Calculated results with some random noise added

monoclinic HfO2, nearest-neighbour configuration of Ca at a site normally held by Hf and interstitial H by approximate HSE06 → ε(-1/-3) referenced to the valence band edge 4.94 eV
wurtzite AlN, interstitial H next to interstitial H by approximate HSE06 → thermodynamic charge transition level (0/-2) from the valence band 4.11 eV